compound  space group  system  theory  surface energy [J/m²]
HfBeSi5  Cmc21  (110) surface  ML-DFT (r2SCAN)  1.3
CdMg₂Se₃(310) surface  Cmc2₁  -  ML-DFT (r2SCAN)  0.4
SrCaAl4O8  P21  (20-1) surface  ML-DFT (r2SCAN)  1.4
SnIn₂Cs₂O₆(110) surface  I4/mcm  -  ML-r²SCAN+rVV10  0.7
Zr4Ti7B6N7  I41/amd  (112) surface  ML-DFT (r2SCAN)  2.6
TlNaTe₃(110) surface  Cm  -  ML-r²SCAN+rVV10  0.3
Zn₃LaAs₃(112̄0) surface  R3̄  -  ML-DFT (PBEsol)  0.7
SnCu₂Sr₂(101) surface  Immm  -  ML-DFT (r2SCAN)  0.7